| formula | symmetry | system | functional | remark | result |
|---|---|---|---|---|---|
| Ag3ScF6 | #167 | - | ML-r²SCAN | - | conduction-band density-of-states effective mass 0.59 m₀ |
| SrBiPdPt | #166 | - | ML-r²SCAN | - | reflectance at the dip minimum 33.9 % |
| Ba2Ag3Si4Al | P-4m2 | - | ML-r²SCAN | - | minimum unscreened plasma energy over polarizations 2.45 eV |
| Ag2In3 | #164 | - | ML-r²SCAN | - | vib. free energy (50 K) 14.3 meV per atom |
| MgZrIr2Al2 | #164 | - | ML-r²SCAN | - | unscreened free-electron (Drude) plasma energy 5.49 eV |
| I4/mmm Ba2ZnN2(001) on P63/mmc CuAlO2(10-10) | - | - | ML-r2SCAN+rVV10 with HSE06 band edges | - | conduction band lineup (Ba2ZnN2 measured from CuAlO2) 0.30 eV |
| Au6Ni2Al | C2/m | - | ML-r²SCAN | - | hyperbolic spectral bandwidth Δ(ħω) 0.000 eV |
| La4CuAl3 | #123 | - | ML-r²SCAN | - | imaginary dielectric function ε2 (interband only) at 3 eV 11.1 |
| LaY3Se6 | #11 | - | ML-r²SCAN | - | E_CB2 − E_CB1 0.47 eV |
| Nb2IrSi | #47 | - | ML-r²SCAN | - | compressional wave velocity 5.79 km/s |
| ScHfTe3 | #12 | - | ML-r²SCAN | - | resistivity–mean free path product (ρλ) 26.0 ×10⁻¹⁶ Ω m² |
| Ba9Sr6La3Si4Ru3O32 | #167 | - | ML-r²SCAN | - | polaron binding energy for holes 269 meV |
| CsCo2AsP | #38 | - | ML-r²SCAN | - | magnetization M 0.000 μ_B/atom |
| Na6O(PO4)Br | #216 | - | ML-r²SCAN | - | energy separation ΔE to the next valence band 0.000 eV |
| CaCd2Sb2 | P-3m1 | Cd vacancy, in the growth that favours it most | ML-r2SCAN+rVV10 with HSE06 band edges | further charges may be stable | formation energy at the VBM for charge state 0 0.94 eV |
| RbNiIrCl6 | #149 | - | ML-r2SCAN+U+rVV10 shifted to the HSE06 gap | - | Δn(λ → ∞) 0.055 |
| Cu(100) [Fm-3m] on top of SrS2(001) [I4/mcm] | - | - | ML-r2SCAN+rVV10 | - | minimum distance across the interface d_min 2.21 Å |
| Hf5Ni2B6 | #166 | - | ML-r²SCAN | - | maximum spin moment within an atomic sphere 0.34 μ_B |
| Ga2CO | #33 | - | ML-r2SCAN shifted to the HSE06 gap | - | refractive index n (λ → ∞) 2.33 |
| P63/mmc V2AlC(0001) on Fm-3m LaBi(100) | - | - | ML-r2SCAN+rVV10 | - | contact potential difference Φ(V2AlC) − Φ(LaBi) 1.05 eV |
| PbBiO2Br | I4mm | - | ML-r²SCAN | - | magnetization M 0.000 μ_B/atom |
| amorphous Ge13Si37In21S29 | - | - | ML-r2SCAN+rVV10 | a learned potential made the glass | mean bond distance 2.472 Å |
| CsLi4NbO5 | #2 | - | ML-r2SCAN+SOC | - | SOC-corrected r2SCAN band gap 4.50 eV |
| NaSrIrH6 | #216 | - | ML-r²SCAN | - | pressure derivative of the band gap 20 meV/GPa |
| ZrV2B2 | #139 | - | ML-r²SCAN | - | bulk modulus divided by modulus of rigidity 1.67 |
| IrCuZnAl | #99 | - | ML-r²SCAN | - | unscreened free-electron (Drude) plasma energy 6.23 eV |
| double perovskite Ca2FeSbO6 | - | - | ML-r²SCAN | - | mean phonon frequency 346 cm-1 |
| Sc3Co2Ge3 | #63 | - | ML-r²SCAN | - | D(EF) 0.359 per eV per atom |
| NiCo5 | Cmmm | - | ML-r²SCAN | - | compressional wave velocity 6.08 km/s |
| Hf3MoN6 | #36 | neutral vacancy on the N sublattice | ML-r²SCAN | - | vacancy-induced change in total magnetic moment 1.025 μ_B |
| Li11Ir2La2 | #123 | - | ML-r²SCAN | - | cohesive energy (E_coh) 2.76 eV atom⁻¹ |
| Bi5Nb6Pt | #71 | - | ML-r²SCAN | - | best-axis ρλ 18.7 ×10⁻¹⁶ Ω m² |